# Surrogate-model predictions for materials that may not exist (not calculations)

Q: What does ML-DFT (r2SCAN) give for YPbO$_2$I in No. 63?
A: The electronic contribution to the polarizability is 15 Å³ per formula unit.

Task: estimate the ML-DFT (r2SCAN) result for Au$_3$PtTc$_2$Zn$_3$Sc$_3$Hf$_6$ in No. 139.
Answer: reflectance trough wavelength 547 nm

Task: estimate the ML-DFT (r2SCAN) result for HfFe6Co4B3 in I-4.
Answer: second-order elastic constant C$_{44}$ 113 GPa

Task: estimate the ML-DFT (r2SCAN) result for La$_2$Co$_3$Ge$_5$ (lanthanum cobalt germanide) in No. 72.
Answer: total magnetic moment per atom 0.00 μB per atom